Estimates, from a fitted model

For each compound: ML-estimated bulk modulus [GPa]; ML-estimated enthalpy of formation ΔH_f [eV atom⁻¹]; ML-estimated Debye temperature [kelvin]
KOsSe3 29.8 -0.58 162
SrV2Se6 [Pnma] 34.5 -1.0 188
Tm2Cu3Sn2I6O25 59 -1.1 295
Ir0.54Ru0.46 332 -0.04 462
Zn3Bi2 46.4 -0.02 158
Ce0.75Y0.25 23.0 -0.08 140
ErPt2B2C 218 -0.63 332
Br15Cs4CuRbW2 12.3 -1.3 113
Y2Zr2O7 [Fd-3m] 167 -3.8 579
BaFe3.8Cd0.2Sb12 [Im-3] 89 -0.21 284
Ni3O [Pm-3m] 185 -0.43 389
Re0.5Os0.5O2 285 -1.3 460
ZrSn 105 -0.69 294
Ta2P 231 -0.76 351
La2S2O9 84 -2.7 406
Fe3C2 [Pnma] 208 0.06 539